Surrogate-model predictions

With ML-HSE06, we obtain for substitutional Br on the S sublattice next to Si substituting for Mo in 2H-MoS2 a complex binding energy for total charge 0 of 0.63 eV. With estimated HSE06, we obtain for the Zr_Al-Cl_i complex in sapphire (Al2O3) a binding energy at E_F = the conduction band's bottom of 0.87 eV. With ML-HSE06, we obtain for the Ga_Ce-In_Ce pair in fluorite CeO2 a binding energy (positive if they attract) (between neutral defects) of 0.84 eV. Calculations on substitutional Sn paired with a vanadium interstitial in silicon-I with estimated HSE06 yield a pair binding energy (positive means attraction) for (Sn$_\text{Si}$-vanadium$_\text{i}$)$^{2+}$ formed from Sn$_\text{Si}^{0}$ + vanadium$_\text{i}^{2+}$ of 0.13 eV. Calculations on the F_O-O_i pair in α-quartz SiO2 with ML-predicted HSE06 yield a charge-conserving binding energy for F_O(+1) + O_i(-2) → F_O–O_i(-1) of 5.5 eV. Calculations on Li at an interstitial site adjacent to interstitial Be in wurtzite GaN with estimated HSE06 yield an association energy for Be_i(+2) + Li_i(+1) → Be_i–Li_i(+3) of -0.76 eV. With ML-HSE06, we obtain for a complex of a Nb_Al substitution and a H interstitial in zinc-blende AlAs a neutral complex dissociation energy of 1.6 eV. Calculations on the Hf_C-H_i complex in cubic diamond (C) with ML-predicted HSE06 yield a fixed-charge binding energy (q = +1) of 1.44 eV. With ML-estimated HSE06, we obtain for a complex of the Au_Ge substitutional defect and F at an interstitial site at nearest-neighbour separation in diamond-cubic Ge in Fd-3m a binding energy in the neutral charge state of 0.71 eV. Calculations on the Ca-on-Zr substitution and an interstitial Be atom side by side in monoclinic ZrO2 with ML-estimated HSE06 yield a binding energy evaluated at the conduction band's bottom of 0.13 eV. Calculations on the Mn_i defect next to Mg occupying one Ge site in alpha-quartz GeO2 in P3121 with ML-estimated HSE06 yield a complex binding energy, Mg_Ge(-1) + Mn_i(+1) → Mg_Ge–Mn_i(0) of 3.78 eV. Calculations on the nearest-neighbour configuration of substitutional Fe on the W site and In occupying one W site in 2H-WSe2 in P63/mmc with surrogate HSE06 yield a binding energy when E_F lies at the conduction band's bottom of -0.79 eV. With surrogate HSE06, we obtain for the nearest-neighbour configuration of Cl at a site normally held by C and one O atom in an interstitial position in zinc-blende SiC a binding energy when E_F lies at the conduction band's bottom of 0.43 eV. With ML-HSE06, we obtain for the Al_Ga-Mg_Ga complex in zinc-blende GaAs in F-43m a binding energy (attraction positive) for Al_Ga(0) + Mg_Ga(-1) → Al_Ga–Mg_Ga(-1) of -0.01 eV. With ML-estimated HSE06, we obtain for As substituting for N immediately neighbouring one Y atom in place of a host Al atom in w-AlN a pair binding energy for a Fermi level at the valence band's top of 0.96 eV. With surrogate HSE06, we obtain for S on the O site paired with Y substituting for Zn in wurtzite ZnO a reaction energy gain for S_O(0) + Y_Zn(+1) → S_O–Y_Zn(+1) of -0.18 eV. With surrogate HSE06, we obtain for an extra Na atom between lattice sites immediately neighbouring the C_S substitutional defect in 2H-WS2 in P63/mmc a binding energy (positive if they attract) (Fermi level at the valence band's top) of 0.26 eV. With surrogate HSE06, we obtain for a W_Hf substitution next to interstitial lithium in monoclinic HfO2 a binding energy (Fermi level at mid-gap) of -0.05 eV. Calculations on the Na_Ga-Se_O pair in monoclinic Ga2O3 with ML-predicted HSE06 yield a complex binding energy, Na_Ga(0) + Se_O(+4) → Na_Ga–Se_O(+4) of 4.86 eV. With estimated HSE06, we obtain for Be on B's site next to F on As's site in zinc-blende BAs a binding energy for Be_B(-1) + F_As(+2) → Be_B–F_As(+1) of 2.17 eV. With ML-HSE06, we obtain for O on P's site next to interstitial Cl in ZB InP a pair binding energy for a Fermi level at the valence band's top of 0.44 eV. With surrogate HSE06, we obtain for one Te atom in place of a host O atom immediately neighbouring substitutional Mg on the Ti site in rutile TiO2 a binding energy with pair and constituents neutral of 2.59 eV. With ML-estimated HSE06, we obtain for a nearest-neighbor pair of substitutional F on the As sublattice and C at a Ga site in In0.5Ga0.5As, with In and Ga in alternate (001) planes (the real alloy is mostly random) a charge-neutral pair binding energy of 1.24 eV. Calculations on the nearest-neighbour pair of Mg occupying one Hf site and substitutional Zn on the Zr site in HfZrO4 in Pc (an ordered alloy) with estimated HSE06 yield a binding energy of the neutral pair of 1.4 eV.